Estimates, from a fitted model

For each compound: ML-estimated cell parameter c [Å]; ML-estimated highest zone-centre phonon frequency [wavenumbers]; ML-estimated enthalpy of formation [eV/atom]; ML-estimated Debye θ [kelvin]; ML-estimated melting point T_m [K]
Zn₃Pd [#194] 5.8 214 -0.40 310 1119
NdNi₁₀Mo₂ [#139] 7.9 307 -0.14 380 1612
DyCu₀.₁Mn₀.₉Al [#194] 6.6 310 -0.34 310 1326
EuZrSeF [#129] 10.8 293 -2.5 260 1771
NaCa₃GeO₆ [#167] 12.3 752 -2.8 500 1886
Nd2Zn3Cu9Sb7 [P-6] 5.4 212 -0.35 260 1150
MgGa₂Sn₂ [#139] 9.8 208 -0.11 210 618
Li5NiNO2 [P4/mmm] 8.6 833 -1.4 600 1341
Ho₄Mg₂As₅ [#164] 8.5 266 -1.3 290 2017
Mn2Cr3Sb2O2 [I4/mmm] 11.2 413 -0.9 270 1434
TmNi2P2 [P4/nmm] 8.4 445 -1.0 400 1871
Cs₅FeP₅Br₆O₁₃ [#129] 9.9 1094 -2.2 200 846
CdCl6Cs2Zn [I4/mmm] 11.9 292 -1.8 210 791
BeAl₂Sn [#122] 7.3 433 0.00 360 877
LiMnCl₃ [#194] 13.1 337 -1.8 240 788
F4LiSr [I4/mcm] 8.4 469 -3.3 340 842
Na₈SnO₆ [#148] 10.6 503 -1.7 460 1353
YGa₀.₆Al₁.₄ [#191] 4.21 354 -0.62 390 1589
Ce0.05La0.95Cu1.25As2 [I4/mmm] 11.5 220 -0.9 290 1451
SmSiPt [P-62m] 8.0 327 -1.2 260 1964
Sr₃TbGaO₆ [#167] 13.3 658 -3.1 400 2044
Cd2Ni3P [R-3m] 7.7 353 -0.30 300 1261
Sc₂Ni [#180] 5.4 257 -0.38 310 1329
germanium carbide [#186] 6.9 791 0.12 740 1992